Q: What does ML-r2SCAN+rVV10 give for molybdenum disilicide-structured MoSi2 (001) with a La (111) overlayer (remark: this method failed a lab check)?
A: The work of interfacial separation per unit area is 3.24 J/m2.

Task: estimate the ML-r2SCAN+rVV10 result for Pm-3m SmRh(100) on Pm-3m BaSnO3(110) (remark: this method failed a lab check).
Answer: interface separation energy 3.09 J/m2